At the ML-DFT-HSE06 level, the (0001) surface of Rb3KAu6S5 (P31m) (from the bulk band edges) shows a VBM depth below vacuum of 4.49 eV.

According to an ML model of a dielectric-dependent hybrid + SOC, β-Al0.25In0.5Ga1.25O3/β-Al0.75In0.25GaO3 on β-Ga2O3(001) (remark: this method failed a lab check) has a conduction-band edge of β-Al<sub>0.75</sub>In<sub>0.25</sub>GaO<sub>3</sub> above that of β-Al<sub>0.25</sub>In<sub>0.5</sub>Ga<sub>1.25</sub>O<sub>3</sub> of 0.63 eV.